Estimates, from a fitted model

# ML-estimated elastic constant C33 [GPa]; ML-estimated formation energy [eV/atom]; ML-estimated Youngs modulus [gigapascals]
YMn6Si2Sn4, 180 -0.30 136
In2FeAg2S5, 79 -0.55 48.7
ordered Li₁.₅Na₀.₅CrO₄, 90 -2.06 57
LaO₃Zn, 270 -2.74 153
Si₃₁Ta₁₇, 490 -0.48 365
Ag4Fe3Sb13O36 (space group R3c), 270 -1.45 183
VSe0.7683B1.2017, 270 -0.77 254
barium bromide chloride, 50 -2.83 36.4